Estimates, from a fitted model

Columns: ML-estimated Debye θ [K]; ML-estimated formation energy [eV/atom]; ML-estimated mean atomic volume [Å³]; ML-estimated bulk modulus K [gigapascals]
Fe2InC = 378 0.06 12.17 150
LaCoGe2 = 331 -0.67 19.29 100
LiBaAs = 263 -1.1 26.9 37
Pb1.59Bi0.41Pd = 155 -0.27 23.6 73
La2Ti3Ni2Ge7 = 368 -0.73 18.07 110
BaAg2SnS2Se2 = 172 -0.9 26.3 35
SnCl4 = 135 -1.1 31.7 8
Ta0.16Hf0.84 = 199 -0.03 21.6 110